A fitted model's guesses for known or invented materials.

* cubic Ac8MnSiIr6 [F-43m, No. 216]: ML-r2SCAN bulk modulus 75 GPa